# Values estimated by a neural network for known or invented materials (not calculations)

ML-HSE06 predicts that a Mo dopant on a vanadium site (Mo$_{V}$) in GaVO$_{8}$Sn$_{2}$ in P2$_{1}$/c (remark: further charges may be stable) has a (0/+1) defect level above the top of the valence band of 2.6 eV. ML-r2SCAN predicts that a dilute Ge impurity in Rh in Fm$\bar{3}$m has a solution enthalpy referenced to the pure solute element of -0.8 eV.